{"formula": "Re-Al compound ReAl2", "sg": "Fddd", "xc": "ML-DFT-r2SCAN", "formation energy [eV atom⁻¹]": -0.32}
{"formula": "LaScO3/PbTi0.5Sn0.5O3 heterojunction (substrate: SrTiO3(001))", "xc": "an ML model of a dielectric-dependent hybrid + spin-orbit coupling", "remark": "this method failed a lab check", "electron barrier from LaScO3 into PbSn0.5Ti0.5O3 [eV]": -2.29}
{"formula": "C8H10O8", "sg": "P2_1/c", "xc": "ML-r²SCAN+rVV10", "hole mass [m_0]": 8.6}
{"formula": "Rb5Pr4Si4O16F", "sg": "I-4", "xc": "ML-DFT-r2SCAN", "electron effective mass m* [m_0]": 0.75}